Learned estimates of DFT results for real and hypothetical materials.

compound	space group	case	functional	remark	result
Co5MnSc4	#123	-	ML-r²SCAN	-	formation energy from the elements -0.25 eV atom⁻¹
amorphous Hf66Nb15Zr12Ca7 oxide	-	-	ML-r²SCAN	a learned potential made the glass	low-frequency dielectric constant 20.1
cubic MgAg(110) on a ZrSi2-type HfGe2(010) substrate	-	-	ML-r2SCAN+rVV10	this method failed a lab check	separation work 2.13 J/m2
(100)-oriented Br6Rb2Se surface	#225	-	ML-r2SCAN+rVV10	-	E_vac − E_VBM 6.08 eV
La3Au3Bi4	I-43d	interstitial H	ML-DD-RSH-CAM	further charges may be stable	(1+/0) charge transition level above the VBM 0.60 eV
AlF6Li3	#33	oxygen at the fluorine position (OF)	ML-HSE06	further charges may be stable	(0/1-) charge transition level above the VBM 4.43 eV
BiCaCl13Cs4Mn2	#11	-	ML-HSE06 with spin-orbit coupling	-	estimated band gap 4.25 eV
Ca3Rh4Sn4	#217	neutral calcium vacancy (VCa), at the Ca-rich extreme	ML-r²SCAN	-	formation energy 2.57 eV
Au4Cu2La9Pt6	#12	-	ML-r²SCAN	-	G 20.8 GPa
tetragonal TiAl3(112)/orthorhombic ScAlN2(100) [wurtzite (11-20)] Schottky contact	-	-	ML-r2SCAN+rVV10 with HSE06 band edges	this method failed a lab check	n-type Schottky barrier height 1.59 eV
O6RuSr2Ti	#12	-	ML-HSE06	-	estimated band gap 0.23 eV
AlH6MgNa	#216	-	ML-r²SCAN	-	effective mass (holes) 0.94 m_0